Surrogate-model predictions for possibly hypothetical materials:

| Formula | Functional | Remark | Tensile modulus [GPa] |
|---|---|---|---|
| melt-quenched amorphous silicon germanium boron phosphorus oxide (Ge/(Si+Ge+B+P) = 0.22, B/(Si+Ge+B+P) = 0.11, P/(Si+Ge+B+P) = 0.1) | ML-r2SCAN+rVV10 | a learned potential made the glass | 55 |
| melt-quenched amorphous Te-Se-Ge-S (35 at.% Se, 12 at.% Ge and 8 at.% S, balance Te) | ML-r2SCAN+rVV10 | a learned potential made the glass | 17 |